# Output of a DFT surrogate for materials that may not exist

We ran ML-HSE on Cr1 Rh4 Ru1 (space group C2/m) and found that its estimated electronic band gap is 0.0 eV.
We ran ML-HSE on B2 N6 Si3 (space group R-3c) and found that its estimated electronic band gap is 4.8 eV.
We ran ML-HSE on Nb5 Pt2 Rb12 Sn4 V1 (space group I-4) and found that its estimated electronic band gap is 0.6 eV.
We ran ML-HSE06 with spin-orbit coupling on NaSc2AsS2 (space group R3m) and found that its estimated electronic band gap is 0.9 eV.
We ran ML-HSE on Ir1 Mn1 S4 Ti1 (space group Cm) and found that its estimated electronic band gap is 0.6 eV.
When Ba1 Cu2 Se2 (space group Fddd) is calculated with ML-HSE, the estimated electronic band gap is 1.7 eV.
When F5 V1 (space group P-3c1) is calculated with ML-HSE, the estimated electronic band gap is 4.8 eV.
When As1 In12 S24 Sb3 (space group P1) is calculated with ML-GW (G₀W₀@r2SCAN), the estimated electronic band gap is 2.3 eV.
We ran ML-G0W0 with spin-orbit coupling on Ga1 Pb1 Tb1 Te4 (space group P321) (remark: 4f levels left out) and found that its estimated electronic band gap is 1.4 eV.
We ran ML-HSE on H2SiCO (space group Cmc2_1) and found that its estimated electronic band gap is 6.1 eV.
We ran ML-DD-RSH-CAM with spin-orbit coupling on KNaAgGaS4 (space group I-4) and found that its estimated electronic band gap is 2.5 eV.
We ran ML-HSE on Pt2RhAl (space group Fmmm) and found that its estimated electronic band gap is 0.0 eV.
We ran ML-GW (G₀W₀@HSE06) on Ag2Se (space group P21/c) and found that its estimated electronic band gap is 0.6 eV.
We ran ML-HSE on Fe1 Pt1 Sb6 (space group Pn-3) and found that its estimated electronic band gap is 0.1 eV.
When Gd1 Ni2 O4 (space group Fd-3m) is calculated with ML-HSE, the estimated electronic band gap is 0.0 eV.
When Be1 Cl5 I5 Li8 Zn1 (space group R3m) is calculated with ML-HSE, the estimated electronic band gap is 3.6 eV.